Properties predicted by machine learning (not simulated directly).

Mo3Sn [Pm-3n, no. 223] by ML-r²SCAN → bulk modulus −V(∂P/∂V) 235 GPa
VPd4Al [P-4m2, no. 115] by ML-r²SCAN → bulk modulus −V(∂P/∂V) 172 GPa
Sc2SbAl [P21] by ML-r²SCAN → bulk modulus −V(∂P/∂V) 76 GPa
Mn8Hg [I4/mmm] by ML-r²SCAN → bulk modulus −V(∂P/∂V) 75 GPa
Ca2YVO6 [P21/c, no. 14] by ML-r2SCAN+U → bulk modulus −V(∂P/∂V) 157 GPa
Y2Rh3AuHg2 [Pm, no. 6] by ML-r2SCAN+rVV10 → bulk modulus −V(∂P/∂V) 125 GPa
AuTa2O6 [P-1] by ML-r2SCAN+U → bulk modulus −V(∂P/∂V) 113 GPa
YPd7Ga2 [I4/mmm, no. 139] by ML-r²SCAN → bulk modulus −V(∂P/∂V) 146 GPa
Y2O2S [C2/c] by ML-r²SCAN → bulk modulus −V(∂P/∂V) 110 GPa
NbWO4F2 [P4/mmm, no. 123] by ML-r²SCAN → bulk modulus −V(∂P/∂V) 170 GPa
InAl2Sb3 [P-4m2, no. 115] by ML-r2SCAN+rVV10 → bulk modulus −V(∂P/∂V) 54 GPa
Sm8RhPd7Sb16 [I-4m2] by ML-r²SCAN → bulk modulus −V(∂P/∂V) 83 GPa
Zr2VAl [P4/mmm, no. 123] by ML-r²SCAN → bulk modulus −V(∂P/∂V) 102 GPa
Ho6ZnIn2 [P-62m, no. 189] by ML-r²SCAN → bulk modulus −V(∂P/∂V) 57 GPa
ScZrInTe [I422] by ML-r²SCAN → bulk modulus −V(∂P/∂V) 81 GPa
La2Cu4BiSb3 [P-4m2, no. 115] by ML-r²SCAN → bulk modulus −V(∂P/∂V) 82 GPa
YSc7SbAs5 [P-3m1, no. 164] by ML-r²SCAN → bulk modulus −V(∂P/∂V) 83 GPa
CsBaLi3Mg3P4 [P-1, no. 2] by ML-r2SCAN+rVV10 → bulk modulus −V(∂P/∂V) 40 GPa
CePdSn2 [R3m] by ML-r²SCAN → bulk modulus −V(∂P/∂V) 73 GPa
BaMg5Sn3 [Cmcm] by ML-r²SCAN → bulk modulus −V(∂P/∂V) 38 GPa
Zn3P2S6 [P21/c] by ML-r²SCAN → bulk modulus −V(∂P/∂V) 33 GPa
(N6H4O2)(N6Cl2F4) [P-1] by ML-r2SCAN+rVV10 → bulk modulus −V(∂P/∂V) 17 GPa
La6Y2TlIn3S2 [C2/m, no. 12] by ML-r²SCAN → bulk modulus −V(∂P/∂V) 53 GPa
Bi4SnSe8 [Pmc21] by ML-r²SCAN → bulk modulus −V(∂P/∂V) 28 GPa